Machine-learning estimates for real and hypothetical materials.

At the ML-r2SCAN level, Ir4Ru (space group I4/mmm) shows a resistivity times mean free path along worst axis of 6.1 ×10⁻¹⁶ Ω m². At the ML-r2SCAN level, Co5Al12Mn8Zr2B2 (space group Pnma) shows a resistivity times mean free path along worst axis of 60 ×10⁻¹⁶ Ω m². According to ML-r2SCAN, Sc6Co2Ge (space group Immm) has a resistivity times mean free path along worst axis of 66 ×10⁻¹⁶ Ω m². At the ML-r2SCAN level, Rh6FeVAl6Sc2 (space group Amm2) shows a resistivity times mean free path along worst axis of 43.3 ×10⁻¹⁶ Ω m².